Neural-network predictions for known or invented materials (not first-principles results):

[ML-r2SCAN meta-GGA] Sr2O(CN2) (R-3m), (0001) surface plane, from the bulk band edges: ionisation energy = 5.04 eV
[ML-r2SCAN meta-GGA] Pd4AuSb (F-43m): shear elastic modulus = 29.1 GPa
[ML-r²SCAN+rVV10 with HSE06 band edges] F-43m ZrCoBi(110) on Fd-3m Si(100): valence band step from Si to ZrCoBi = -0.22 eV
[ML-r2SCAN meta-GGA] LiCoP2 (Fm-3m): plasma frequency = 5.62 eV
[ML-r²SCAN+rVV10] Rb2BaNpTe4 (P2/m): effective hole mass = 1.15 m_0
[ML-r²SCAN with HSE06's shift] a-Al0.61Sr0.2B0.19O0.431N0.646 (remark: a learned potential made the glass; this method failed a lab check): estimated Tauc gap energy ET = 4.02 eV
[ML-r2SCAN meta-GGA] elemental ruthenium (Ru) (P63/mmc), dilute limit of Zn doping: ΔH_sol (elemental solute reference) = 0.47 eV
[ML-r2SCAN meta-GGA] Y4CoZn3 (P4/mmm): plasma frequency = 3.43 eV
[ML-GGA-PBEsol] AcMnNi2(10-17) surface (R-3m): surface energy per unit area = 1.33 J/m^2
[ML-r²SCAN+rVV10] a-Si0.53Y0.47O0.392N0.915 (remark: a learned potential made the glass): formation energy relative to the pure elements = -2.05 eV per atom
[ML-r²SCAN+rVV10] C22H28Ag2N4O10S2 (P-1), V_S^× defect, in the sulfur-rich limit: ΔEf = 4.29 eV
[ML-r²SCAN with HSE06 band edges] C6H10O (P212121), C_H defect (remark: further charges may be stable): (+/0) charge transition level above the VBM = 2.13 eV
[ML-r²SCAN+D3] a-Ge17Sb6Se14S63 (remark: a learned potential made the glass): energy of formation (E_form) = -0.13 eV per atom
[ML-r2SCAN meta-GGA] CsTaTeO6 (P312), 300 K: lattice thermal conductivity without isotope scattering = 2.95 W/m·K
[ML-HSE06 hybrid DFT] Cu2ZnSnTe3S (P-3): estimated energy band gap = 0.36 eV
[ML-r²SCAN+rVV10] Pt(111) on Li3PO4(010) (lithiophosphate structure) (remark: this method failed a lab check): reversible work per unit area to separate the interface into two free surfaces = 0.72 J/m^2
[ML-HSE06 with spin–orbit coupling] In0.3125Al0.3125Ga0.375As0.75Sb0.25/Zn0.625Mg0.375Se on AlSb(001) (remark: this method failed a lab check): conduction band step from In0.3125Al0.3125Ga0.375As0.75Sb0.25 to Zn0.625Mg0.375Se = 0.37 eV
[ML-HSE06 with spin–orbit coupling] Al0.1875Ga0.8125N–In0.125Al0.3125Ga0.5625N heterointerface, pseudomorphic on GaN(0001) (remark: this method failed a lab check): valence band step from In0.125Al0.3125Ga0.5625N to Al0.1875Ga0.8125N = -0.09 eV
[ML-r²SCAN+rVV10] Sc4Si2Se11 (R-3), at 300 K: lattice thermal conductivity without isotope scattering = 1.80 W/m·K
[ML-HSE06 hybrid DFT] amorphous Se38Ge4Sb55S3 (remark: a learned potential made the glass): estimated bandgap energy with band tails omitted = 1.39 eV
[ML-r2SCAN meta-GGA] Sr2Cu3Ga (P63/mmc): plasma frequency = 3.46 eV
[ML-r²SCAN+rVV10] Sm3Al8Se21S6 (P21/m): bulk elastic modulus = 34.7 GPa
[ML-r²SCAN with HSE06 band edges] RaTiN2 (Cmce), Ti_i defect, optimal growth conditions for forming the defect (remark: further charges may be stable): defect formation energy E^f for a mid-gap Fermi level = 1.75 eV
[ML-r²SCAN+rVV10] Ca2SiP2Se9 (C2/m): electron effective mass = 0.85 m_0